Machine-learning estimates for possibly hypothetical materials

compound, space group, system, method, remark, result
amorphous Se39Sr36Mg25 oxynitride with 25% N, -, -, an ML model of a learned potential, -, ρ 4.0 g/cm³
FeSb3O6, P42, -, ML-r²SCAN+U+rVV10, -, ΔH_f -1.5 eV per atom
La9B3C6Br5, Pmmn, -, ML-DFT (r2SCAN), -, predicted band gap E_g 0.0 eV
(011) Y2AgAl3 surface, Fmm2, -, ML-RPBE, -, E_ads of CO (RPBE) -1.3 eV
Hf5H8C5N4O10F8, P-1, -, ML-r²SCAN+rVV10, -, predicted band gap E_g 4.2 eV
Pd3NiBi4, Cm, (22-1) surface, ML-DFT (r2SCAN), -, specific surface energy 0.6 J m-2
CdZnGeS4, I-4, -, ML-DFT (r2SCAN), -, average linear thermal expansivity at room temperature 8 ppm/°C
SiGe (Ge content 37.5%)–SiGe (Ge content 3.125%) heterointerface on a (001) Si0.25Ge0.75 substrate, -, -, ML-HSE06 with spin–orbit coupling, this method failed a lab check, CBO (second layer relative to the first layer) -0.3 eV
InGaAs (In content 81.25%)–CdSTe (Te content 18.75%) heterointerface on a (001) InP substrate, -, -, ML-HSE06 with spin–orbit coupling, this method failed a lab check, VBO (first layer relative to the second layer) 0.8 eV
Pr2BO2, C2/m, -, ML-DFT (r2SCAN), -, ρ(300 K) 55 μΩ cm
Zn4MoN4, P-421m, -, ML-DFT (r2SCAN), -, bulk elastic modulus 157 GPa
In0.5625Ga0.4375As0.125P0.875/In0.375Al0.625As0.125P0.875 on GaAs(001), -, -, ML-HSE06 with spin–orbit coupling, this method failed a lab check, VBO (first layer relative to the second layer) 0.4 eV